## K3NbTe4 (P-43m)
ML-r2SCAN+rVV10 and r2SCAN results
largest shear d: 46 pC/N

## MgZn7Se8 (F-43m)
ML-DFT-r2SCAN results
largest shear d: 0.9 pC/N

## BaIn2GeS6 (P1)
ML-DFT-r2SCAN results
largest shear d: 36 pC/N

## AlSbTe<sub>3</sub> (R3m, rhombohedral)
ML-r2SCAN+rVV10 and r2SCAN results
largest shear d: 165 pC/N

## In<sub>3</sub>ScTeSe<sub>3</sub> (R3m, rhombohedral)
ML-DFT-r2SCAN results
largest shear d: 14 pC/N

## TeCdSi<sub>2</sub>As<sub>4</sub> (I-4, tetragonal)
ML-DFT-r2SCAN results
largest shear d: 6 pC/N

## GaGeSe (Pca2<sub>1</sub>, orthorhombic)
ML-DFT-r2SCAN results
largest shear d: 4 pC/N

## RbMgBO3 (P213)
ML-DFT-r2SCAN results
largest shear d: 1.5 pC/N